C6H4AlS2Cl (C2/c) by ML-r²SCAN+rVV10 => enthalpy of formation -0.23 eV atom⁻¹